# Properties predicted by machine learning for real and hypothetical materials (not simulated directly)

Task: estimate the ML-DFT (r2SCAN) result for Ba3Au on amorphous SiO2 (remark: a learned potential made the glass).
Answer: unrelaxed work of separation 2.58 J/m²

Q: What does ML-DFT (r2SCAN) give for the interface between crystalline Nb$_3$Au and a-ZrO$_2$ (remark: a learned potential made the glass)?
A: The unrelaxed work of separation is 3.21 J/m².

Q: What does ML-DFT (r2SCAN) give for the interface between crystalline Cr$_3$Hf and a-ZrO$_2$ (remark: a learned potential made the glass)?
A: The unrelaxed work of separation is 4.21 J/m².

Task: estimate the ML-DFT (r2SCAN) result for largely disordered PtY on amorphous Al2O3 (remark: a learned potential made the glass).
Answer: unrelaxed work of separation 3.61 J/m²

Task: estimate the ML-DFT (r2SCAN) result for the interface between crystalline palladium monocarbide and a-ZrO$_2$ (remark: a learned potential made the glass).
Answer: unrelaxed work of separation 1.76 J/m²

Task: estimate the ML-DFT (r2SCAN) result for the interface between crystalline Au$_3$Nb and a-ZrO$_2$ (remark: a learned potential made the glass).
Answer: unrelaxed work of separation 2.03 J/m²

Task: estimate the ML-DFT (r2SCAN) result for the interface between Ni$_3$Au and a-HfO$_2$ (remark: a learned potential made the glass).
Answer: unrelaxed work of separation 1.30 J/m²

Task: estimate the ML-DFT (r2SCAN) result for the interface between hafnium monosilicide and a-HfO$_2$, with 7 O/nm² at the interface (remark: a learned potential made the glass).
Answer: unrelaxed work of separation 3.26 J/m²

Q: What does ML-DFT (r2SCAN) give for MoW on amorphous Al2O3 (remark: a learned potential made the glass)?
A: The unrelaxed work of separation is 2.34 J/m².

Q: What does ML-DFT (r2SCAN) give for the interface between Ag$_3$Tl and a-Al$_2$O$_3$ (remark: a learned potential made the glass)?
A: The unrelaxed work of separation is 0.40 J/m².

Q: What does ML-DFT (r2SCAN) give for the interface between Ti$_3$Fe and a-SiO$_2$ (remark: a learned potential made the glass)?
A: The unrelaxed work of separation is 3.04 J/m².

Task: estimate the ML-DFT (r2SCAN) result for Sr3Co on amorphous ZrO2 (remark: a learned potential made the glass).
Answer: unrelaxed work of separation 2.93 J/m²